Neural-network predictions for known or invented materials:

Calculations on S vacancy in Ag2CdSnPoS3 (Cm) (in the growth that favours it most) with ML-r2SCAN+rVV10 with HSE06 band edges (remark: further charges may be stable) yield an E_form (EF at midgap) of 1.23 eV.
With ML-r2SCAN+rVV10 with HSE06 band edges, we obtain for the I_S defect in Lu3Mg2AlSeS7 (P-1, No. 2) (at the chemical potential limit most favorable to the defect) (remark: further charges may be stable) an E_form (EF at midgap) of 0.63 eV.
With ML-r2SCAN with HSE06 band edges, we obtain for the C_Bi defect in DyNiBi (F-43m, No. 216) (at the chemical potential limit most favorable to the defect) (remark: further charges may be stable) an E_form (EF at midgap) of 4.17 eV.
With ML-r2SCAN with HSE06 band edges, we obtain for the Se_S defect in CdS2 (Pa-3, No. 205) (at the chemical potential limit most favorable to the defect) (remark: further charges may be stable) an E_form (EF at midgap) of 0.16 eV.
With ML-r2SCAN+rVV10 with HSE06 band edges, we obtain for the V_S defect in ZnMnGa4S8 (P-4, No. 81) (at the chemical potential limit most favorable to the defect) (remark: further charges may be stable) an E_form (EF at midgap) of 1.75 eV.
With ML-r2SCAN with HSE06 band edges, we obtain for the Cl_i defect in RbSbClF3 (P-1, No. 2) (at the chemical potential limit most favorable to the defect) (remark: further charges may be stable) an E_form (EF at midgap) of 1.21 eV.
With an ML model of the study of a defect (r2SCAN, against HSE06's band edges), we obtain for Pb on Ge's site in Ti3GeO8 (C222) (remark: further charges may be stable) a ΔHf of the defect at EF = E_VBM + Eg/2 in its most favorable growth limit of 2.00 eV.
With ML-r2SCAN with HSE06 band edges, we obtain for Mg on Ti's site in Sr2Ti3O8 (C2/m) (in the growth that favours it most) (remark: further charges may be stable) an E_form (EF at midgap) of 0.90 eV.
With ML-r2SCAN with HSE06 band edges, we obtain for the K_Ba defect in Ba4Sr2Zr3Sn3O18 (R-3m, No. 166) (at the chemical potential limit most favorable to the defect) (remark: further charges may be stable) an E_form (EF at midgap) of -0.66 eV.
With ML-r2SCAN with HSE06 band edges, we obtain for the S_P defect in CuP4 (P21/c, No. 14) (at the chemical potential limit most favorable to the defect) (remark: further charges may be stable) an E_form (EF at midgap) of 1.15 eV.
With ML-r2SCAN with HSE06 band edges, we obtain for the O_i defect in yttria (P-3m1, No. 164) (at the chemical potential limit most favorable to the defect) (remark: further charges may be stable) an E_form (EF at midgap) of 0.98 eV.
With an ML model of the study of a defect (r2SCAN+rVV10, against HSE06's band edges), we obtain for the Be_B defect in boron phosphide (P63mc, No. 186) (remark: further charges may be stable) a ΔHf of the defect at EF = E_VBM + Eg/2 in its most favorable growth limit of 0.54 eV.